Machine-learning estimates, not calculations

| Crystal | Symmetry | Case | Method | Remark | Result |
|---|---|---|---|---|---|
| 4H-SiC | P63mc | Ge replacing a Si atom paired with interstitial Na | ML-predicted HSE06 | - | neutral binding energy 0.09 eV |
| monoclinic ZrO2 | P21/c | nearest-neighbor pair of sulfur on the oxygen site and a fluorine atom occupying an oxygen site | ML-estimated HSE06 | shallow levels aren't counted | 0/-1 level relative to the VBM 5.12 eV |
| rutile TiO2 | - | Si-on-Ti substitution in the first coordination shell of an interstitial O atom | surrogate HSE06 | - | binding energy with pair and constituents neutral 0.26 eV |
| diamond cubic Si | - | interstitial Li atom immediately neighbouring one Se atom in place of a host Si atom | ML-predicted HSE06 | - | binding energy when E_F lies at the valence band's top -0.77 eV |
| monoclinic HfO2 | P21/c | F on O's site next to Li on Hf's site | surrogate HSE06 | - | neutral-state association energy 5.34 eV |
| zincite (ZnO) | - | Si_Zn-N_i complex | ML-predicted HSE06 | - | binding energy associated with Si_Zn(+2) + N_i(-1) → Si_Zn–N_i(+1) 1.78 eV |
| wurtzite AlN | - | one O atom in an interstitial position and a single Sc atom replacing Al on neighbouring sites | ML-estimated HSE06 | shallow levels aren't counted | E(0/-2) − E_VBM 2.99 eV |
| hafnon, HfSiO4 | - | nearest-neighbor pair of Ni substituting for Si and Ga at a Si site | surrogate HSE06 | shallow levels aren't counted | ε(-2/-3) above the valence band maximum 3.4 eV |
| wurtzite GaN | - | In_Ga-Sb_Ga complex | ML-estimated HSE06 | - | energy lowering upon pairing, In_Ga(0) + Sb_Ga(+2) → In_Ga–Sb_Ga(+2) -0.01 eV |
| rhombohedral LaAlO3 | R-3c | 1NN complex of interstitial Fe with Ba at a site normally held by Al | ML-estimated HSE06 | - | pair binding energy (Ba_Al(0) + Fe_i(+3) → Ba_Al–Fe_i(+3)) 0.66 eV |
| beta-Ga2O3 | - | As on Ga's site next to Ti on Ga's site | ML-HSE06 | - | binding energy for As_Ga(0) + Ti_Ga(+1) → As_Ga–Ti_Ga(+1) 0.17 eV |
| wurtzite BeO | P63mc | nearest-neighbor pair of silicon on the oxygen site and boron substituting for beryllium | ML-estimated HSE06 | - | binding energy of the pair in charge state -5 0.2 eV |